Machine-learning estimates, not calculations

According to ML-predicted HSE06, a complex of sulfur at an oxygen site and a chromium atom at an interstitial site in Hf0.5Zr0.5O2 in hafnia's polar orthorhombic form, with Hf and Zr in alternate (001) planes has an energy gain upon S_O(0) + Cr_i(-2) → S_O–Cr_i(-2) of 0.58 eV. According to ML-estimated HSE06, the Li_Si-Cu_i pair in α-quartz SiO2 has a fixed-charge binding energy for Li_Si(-3) + Cu_i(+1) → Li_Si–Cu_i(-2) of 3.71 eV. According to ML-predicted HSE06, the nearest-neighbour pair of an interstitial Be atom and N at a site normally held by O in MgO [Fm-3m] (remark: shallow levels aren't counted) has a thermodynamic +2/+1 level above the valence band of 0.58 eV. At the estimated r2SCAN level, Cr interstitial, q = +2 in BN [F-43m] (zinc-blende) shows a migration barrier of 2.4 eV. At the ML-estimated HSE06 level, Ga on Zr's site next to W on Zr's site in monoclinic ZrO2 shows a stabilization energy of the pair in Ga_Zr(-1) + W_Zr(-1) + e⁻ → Ga_Zr–W_Zr(-3) of 0.01 eV. At the ML-estimated HSE06 level, Na on Zn's site next to interstitial Ni in zinc-blende ZnS [F-43m] shows a defect-pair binding energy for Na_Zn(-1) + Ni_i(+1) → Na_Zn–Ni_i(0) of 0.76 eV. At the surrogate r2SCAN level, the 0 state of B on Ga moving with a neighbouring V_Ga in GaSb [F-43m] (zinc-blende) shows an activation energy for migration of 2.22 eV. At the ML-HSE06 level, S on the Se site paired with Sn replacing a Zn atom in zinc-blende ZnSe shows a neutral-state association energy of 0.37 eV. At the ML-predicted HSE06 level, a single As atom replacing Ga and one Cl atom in place of a host N atom side by side in wurtzite GaN [P63mc] shows a binding energy for all-neutral constituents of 1.16 eV. According to surrogate HSE06, interstitially diffusing Mn carrying total charge 0 in zinc-blende InP has a migration barrier of 0.57 eV. At the ML-estimated HSE06 level, the 1NN complex of the Li-on-Al substitution with a vacancy on the Al sublattice in wurtzite AlN shows a binding energy for all-neutral constituents of 1.26 eV. According to surrogate r2SCAN, Se migration by the vacancy mechanism in Ag [Fm-3m] (fcc, on Ag's site, paired with a vacancy of Ag) has a hopping barrier for long-range diffusion of 0.55 eV. According to ML-predicted r2SCAN, vacancy-mediated Hf diffusion in Y2O3 [Ia-3] (bixbyite, on Y's site, paired with a vacancy of Y, charge -2) has a migration barrier of 3.19 eV. According to estimated HSE06, the Sr-on-Hf substitution in the first coordination shell of one Be atom in place of a host Hf atom in m-HfO2 (remark: shallow levels aren't counted) has a position of the -1/-2 level above the VBM of 1.36 eV. According to ML-r2SCAN, the interstitial Co atom [0] in AlAs [F-43m] (zinc-blende) has a migration energy of 0.44 eV. According to estimated HSE06, S on N's site next to Se on N's site in β-Si3N4 has a charge-neutral pair binding energy of 1.38 eV.